# Properties predicted by machine learning for materials that may not exist

Crystal  Method  Mass density [g/cm3]
TaSiYMgO$_{x}$ glass (Ta:Si:Y:Mg = 32:27:24:17)  an ML model of a learned potential  5.19
silicon titanium oxide glass (Si$_{0.68}$Ti$_{0.32}$O$_{2}$)  an ML model of a learned potential  2.57
amorphous Sb oxynitride with 23% N  an ML model of a learned potential  5.05
Si-Y-O-N glass (cation ratio Si:Y = 62:38, N/(N+O) = 0.4)  an ML model of a learned potential  3.81
Ga–As–Te–S glass (16 at.% Ga, 11 at.% As, 42 at.% Te and 31 at.% S)  an ML model of a learned potential  4.62
Si-La-Mg-Ti-O-N glass (cation ratio Si:La:Mg:Ti = 36:32:22:10, N/(N+O) = 0.23)  an ML model of a learned potential  4.33
GeAsSb glass (atomic ratio Ge:As:Sb = 20:20:60)  an ML model of a learned potential  5.61
amorphous Al63Si37 oxide  an ML model of a learned potential  2.62
amorphous Si62La27Ta11 oxide  an ML model of a learned potential  4.00
Ge–Si–Te–Se glass (38 at.% Ge, 9 at.% Si, 19 at.% Te and 34 at.% Se)  an ML model of a learned potential  4.57
amorphous Sb57Al29La14 oxide  an ML model of a learned potential  4.53
Y-Si-O-N glass (cation ratio Y:Si = 55:45, N/(N+O) = 0.27)  an ML model of a learned potential  4.24
YAlSiLaO$_{x}$ glass (Y:Al:Si:La = 43:34:14:9)  an ML model of a learned potential  4.27
Si-Y-La-O-N glass (cation ratio Si:Y:La = 53:38:9, N/(N+O) = 0.35)  an ML model of a learned potential  4.20
amorphous Pt63Si29Ta8 oxynitride with 15% N  an ML model of a learned potential  4.78
amorphous Sr62Ta27Si11 oxide  an ML model of a learned potential  5.21